Estimates, from a fitted model

# ML-estimated band gap [electron volts]; ML-estimated average volume per atom [Å³]; ML-estimated T_m [K]; ML-estimated formation enthalpy per atom [eV/atom]; ML-estimated modulus of elasticity [gigapascals]
NaInSn₂S₆ = 1.96, 22.9, 1000, -0.74, 47.3
Al0.1Ga0.9Cl3 = 5.63, 29.3, 350, -1.43, 12.7
BaAu₂Sn₀.₀₃Ge₀.₉₇Se₄ = 1.62, 27.3, 1000, -0.75, 33.7
As₁.₈₈P₀.₁₂Se₃ = 1.91, 26.1, 630, -0.15, 31.2
Cs₂Cu₃PbBr₁₂ = 1.47, 32.9, 630, -0.94, 15.5
Ni₀.₃₉Cu₀.₆₁I₂ = 1.15, 31.1, 680, -0.28, 25.7
Sr0.06Ca0.94S = 4.46, 23.3, 2600, -2.48, 100
Cu3Zn2In3S8 = 1.82, 20.9, 1300, -0.71, 73